Approximate values from a learned model for real and hypothetical materials (not first-principles results):

According to ML-DFT (r2SCAN), UTi2Nb2Al8Tc5 in Pmma has a R_min at the reflectivity dip of 50 %.
At the ML-r2SCAN+rVV10 level, F1 Gd4 S2 Si1 in P2/m shows a R_min at the reflectivity dip of 28 %.